According to ML-r2SCAN, orthorhombic Ba8 Ca1 O16 Sr7 in #29 has a largest electromechanical coupling k_t² of 0.13 %.
At the ML-r2SCAN level, tetragonal Mn2 O8 Sc1 Ta1 in #119 shows a largest electromechanical coupling k_t² of 0.13 %.